Predictions of a model fitted to DFT (not calculations).

1. Cu(001)–NaF(110) (rock salt type) interface: ML-r2SCAN+rVV10 with HSE06 band edges ΦBn 3.41 eV
2. Bi(0001)–MgSiN₂(100) (β-NaFeO2 type) interface: ML-r2SCAN+rVV10 with HSE06 band edges ΦBn 3.26 eV
3. CuZn(110) on Sr-ended SrHfO3(101) (orthorhombic perovskite structure): ML-r2SCAN+rVV10 with HSE06 band edges ΦBn 2.57 eV
4. Pt₃Sn(111)–LaScO₃(100) (orthorhombic perovskite type) interface: ML-r2SCAN+rVV10 with HSE06 band edges ΦBn 3.02 eV
5. Co(0001)–Ga₂O₃(112̄0) (corundum structure) interface: ML-r2SCAN+rVV10 with HSE06 band edges ΦBn 0.89 eV
6. Ir(111) on MgF2(100) (rutile structure): ML-r2SCAN+rVV10 with HSE06 band edges ΦBn 3.50 eV
7. Co(0001)–PbF₂(111) (fluorite type) interface: ML-r2SCAN+rVV10 with HSE06 band edges ΦBn 2.32 eV
8. Ga(010)–HfO₂(100) (polar orthorhombic hafnia structure) interface: ML-r2SCAN+rVV10 with HSE06 band edges ΦBn 1.76 eV
9. Hf(0001) on SiO2(101) (α-cristobalite structure): ML-r2SCAN+rVV10 with HSE06 band edges ΦBn 3.05 eV
10. Al₃Sc(111)–KCl(110) (rock salt type) interface: ML-r2SCAN+rVV10 with HSE06 band edges ΦBn 2.35 eV
11. Ni(111)–Li₂SiO₃(100) (lithium metasilicate type) interface: ML-r2SCAN+rVV10 with HSE06 band edges ΦBn 3.40 eV
12. Sn(100)–LiCl(001) (rock salt type) interface: ML-r2SCAN+rVV10 with HSE06 band edges ΦBn 4.02 eV
13. Pt(111) on YAlO3(010) (orthorhombic perovskite structure): ML-r2SCAN+rVV10 with HSE06 band edges ΦBn 4.62 eV
14. Fe(110)–LiGaO₂(100) (β-NaFeO2 type) interface: ML-r2SCAN+rVV10 with HSE06 band edges ΦBn 1.44 eV
15. Zn(0001)–In₂O₃(011̄2) (corundum structure) interface: ML-r2SCAN+rVV10 with HSE06 band edges ΦBn -0.23 eV
16. Pb(001)–LaInO₃(001) (orthorhombic perovskite type) interface: ML-r2SCAN+rVV10 with HSE06 band edges ΦBn 1.46 eV